Estimates from a network trained on simulations for known or invented materials (not calculations)

We ran ML-r²SCAN+rVV10 on the (1-11) facet of triclinic CdC12N2H10I2 (No. 2) (from the bulk band edges) and found that its ionization energy is 5.91 eV. We ran ML-HSE on the (2-1-12) facet of trigonal ZnTa2O6 (zinc tantalate) (No. 162) (from the bulk band edges) and found that its ionization energy is 8.62 eV. When the (10-1) facet of monoclinic K(H3PO4)(HSO4) (No. 4) (from the bulk band edges) is calculated with ML-r²SCAN+rVV10, the ionization energy is 7.65 eV. We ran ML-r²SCAN on the (130) surface of Rb2CuVO4 (C2/m) (from the bulk band edges) and found that its ionization energy is 4.19 eV. We ran ML-HSE on the (100) surface of Y2Mg2GeO7 (P-421m) (from the bulk band edges) and found that its ionization energy is 7.24 eV. We ran ML-HSE on the (11-20) surface of GeC (P63mc) (from the bulk band edges) and found that its ionization energy is 6.00 eV. When the (100) facet of orthorhombic Hg2SO4 (dimercury sulfate) (No. 44) (from the bulk band edges) is calculated with ML-r²SCAN+rVV10, the ionization energy is 6.92 eV. We ran ML-HSE on the (010) facet of monoclinic Ti3Al4SiO14 (No. 14) (from the bulk band edges) and found that its ionization energy is 8.78 eV. We ran ML-r²SCAN+U on the (001) surface of La2TiO5 (Pnma) (from the bulk band edges) and found that its ionization energy is 5.41 eV. We ran ML-HSE on the (001) facet of monoclinic ZrS2Cl2 (No. 12) (from the bulk band edges) and found that its ionization energy is 6.62 eV. We ran ML-r²SCAN+rVV10 on the (001) facet of monoclinic Ge4(Te2S6)3 (No. 12) (from the bulk band edges) and found that its ionization energy is 5.78 eV. When the (001) surface of TcBr3 (Pmmn) (from the bulk band edges) is calculated with ML-HSE, the ionization energy is 6.38 eV. We ran ML-HSE on the (110) facet of tetragonal Zn3HgS4 (No. 121) (from the bulk band edges) and found that its ionization energy is 6.55 eV. When the (10-1) surface of Gd(TaO3)(OH)2 (P21) (from the bulk band edges) is calculated with ML-r²SCAN+rVV10, the ionization energy is 6.70 eV. We ran ML-HSE on the (101) facet of orthorhombic Cs7GdLu7B3O20 (No. 47) (from the bulk band edges) and found that its ionization energy is 4.66 eV. When the (001) facet of triclinic SnTi3O8 (No. 2) (from the bulk band edges) is calculated with ML-r²SCAN, the ionization energy is 7.46 eV. When the (100) facet of triclinic Rb4Cd3Sb3S6Br2Cl13 (No. 2) (from the bulk band edges) is calculated with ML-HSE, the ionization energy is 6.48 eV. When the (001) facet of orthorhombic CaF2 (calcium difluoride) (No. 19) (from the bulk band edges) is calculated with ML-HSE, the ionization energy is 9.30 eV. When the (10-10) surface of Li3Y3H24Ir4 (P-3) (from the bulk band edges) is calculated with ML-r²SCAN, the ionization energy is 5.37 eV. We ran ML-HSE on the (11-1) facet of monoclinic sulfur(VI) fluoride (from the bulk band edges) and found that its ionization energy is 11.35 eV. When the (11-20) facet of rhombohedral MgCd4Te5 (No. 160) (from the bulk band edges) is calculated with ML-r²SCAN+rVV10, the ionization energy is 5.59 eV. We ran ML-r²SCAN+rVV10 on the (001) facet of tetragonal SrMgTe2 (No. 140) (from the bulk band edges) and found that its ionization energy is 5.12 eV. When the (001) facet of tetragonal SnGe2Si (No. 122) (from the bulk band edges) is calculated with ML-r²SCAN, the ionization energy is 4.67 eV. When the (001) surface of Sr2MnWO6 (P21/c) (from the bulk band edges) is calculated with ML-r²SCAN+U, the ionization energy is 3.26 eV. When the (10-2) facet of monoclinic Ca2Hg2Ti3GeO12 (No. 14) (from the bulk band edges) is calculated with ML-r²SCAN, the ionization energy is 6.50 eV. When the (11-20) facet of rhombohedral HgAlSbS (No. 160) (from the bulk band edges) is calculated with ML-HSE, the ionization energy is 5.19 eV. When the (001) facet of orthorhombic Ge3MoO6 (No. 19) (from the bulk band edges) is calculated with ML-HSE, the ionization energy is 6.28 eV. When the (121) facet of triclinic I10H12Cl10O8 (No. 2) (from the bulk band edges) is calculated with ML-HSE, the ionization energy is 6.59 eV. We ran ML-r²SCAN on the (11-20) facet of hexagonal LiO (dilithium peroxide) (No. 186) (from the bulk band edges) and found that its ionization energy is 5.01 eV. When the (10-1) facet of monoclinic NaCaGaN2 (No. 14) (from the bulk band edges) is calculated with ML-HSE, the ionization energy is 3.45 eV. When the (010) facet of triclinic Sc(NH3)I3 (No. 2) (from the bulk band edges) is calculated with ML-HSE, the ionization energy is 6.57 eV. When the (001) surface of K2Al2O(PO4)2 (P-1) (from the bulk band edges) is calculated with ML-HSE, the ionization energy is 7.93 eV.